Machine-learning estimates, not calculations

ML-predicted HSE06 predicts that substitutional C on the Be sublattice next to S on the O site in α-BeO has a binding energy (positive if they attract) (between neutral defects) of 1.74 eV.

estimated HSE06 predicts that an extra, interstitial manganese atom beside platinum substituting for silicon in Si-I has an association energy for Pt_Si(-1) + Mn_i(+1) → Pt_Si–Mn_i(0) of 1.45 eV.

ML-estimated HSE06 predicts that an interstitial Cl atom in the first coordination shell of Te substituting for As in CuAu-I ordered InGaAs2 (an ordered alloy) has a binding energy (positive if they attract) (Te_As(+1) + Cl_i(+1) → Te_As–Cl_i(+2)) of -0.18 eV.

ML-HSE06 predicts that the Al_Hf-Na_Hf pair in polar orthorhombic HfO2 (space group Pca21) has a charge-conserving binding energy for Al_Hf(-1) + Na_Hf(-1) → Al_Hf–Na_Hf(-2) of 0.98 eV.

ML-predicted HSE06 predicts that the As_O-Ga_La pair in hexagonal La2O3 (space group P-3m1) has a binding energy of the +1 complex of 1.4 eV.

surrogate HSE06 gives one Mo atom in place of a host Ge atom as a nearest neighbour of a single Ga atom replacing O in rutile GeO2 (space group P42/mnm) a binding energy (positive if they attract) (Ga_O(0) + Mo_Ge(+1) → Ga_O–Mo_Ge(+1)) of 1.73 eV.

ML-predicted HSE06 predicts that a nearest-neighbor pair of substitutional selenium on the oxygen sublattice and indium on the aluminum site in α-Al2O3 has a binding energy (attraction positive) for In_Al(0) + Se_O(+3) → In_Al–Se_O(+3) of 0.46 eV.

ML-HSE06 gives a single Cu interstitial directly beside an interstitial Na atom in wurtzite GaN (space group P63mc) a binding energy at E_F = the conduction band's bottom of 0.92 eV.

surrogate HSE06 predicts that the Se_O-V_O pair in low quartz (SiO2) has a binding energy (positive if they attract) (Fermi level at mid-gap) of 0.64 eV.

ML-predicted HSE06 predicts that substitutional Hf on the B sublattice next to an As vacancy in cubic BAs (space group F-43m) has a binding energy (positive if they attract) (Hf_B(+1) + v_As(-1) → Hf_B–v_As(0)) of 2.42 eV.

ML-HSE06 gives a nearest-neighbor pair of a Sn_Al substitution and oxygen in place of one nitrogen atom in wurtzite AlN (space group P63mc) a binding energy (positive if they attract) (O_N(+1) + Sn_Al(+1) → O_N–Sn_Al(+2)) of -0.88 eV.

ML-HSE06 gives the Mg_B-Nb_B complex in bulk hexagonal BN a binding energy (positive if they attract) (Mg_B(0) + Nb_B(+1) → Mg_B–Nb_B(+1)) of 2.65 eV.